According to ML-HSE06, O on Zn's site in Cd3ZnO4 [P-43m] (remark: further charges may be stable) has an Ec − ε(0/+) of 0.34 eV.
According to ML-r2SCAN, rhombohedral Pt2Pd3P [R-3m] has a visible light transmittance of a 10 nm film of 25.8 %.
According to ML-r2SCAN, triclinic CaSnB2S6 [P1] has a Debye temperature from the first moment of the phonon density of states of 583 K.
According to ML-r²SCAN+U, rhombohedral BeRuF6 [R-3] has a vibrational Helmholtz energy A_vib at 1000 K of -220 meV per atom.
At the ML-r2SCAN level, Ca7Al13 [P-3m1] shows a Young modulus of 94 GPa.
At the ML-r²SCAN+rVV10 shifted to the HSE06 gap level, rhombohedral K2LiScCl6 [R-3m] shows a theoretical maximum power conversion efficiency of a 0.5 μm thick solar cell from direct absorption of 0.1 %.
At the ML-r2SCAN level, hexagonal Y4MgNb2Ag [P6mm] shows an Im ε_inter at ħω = 0.75 eV of 52.
According to ML-r2SCAN, Pd2AuSi4 [R-3m] has a bulk resistivity × electron mean free path of 12.7 ×10⁻¹⁶ Ω m².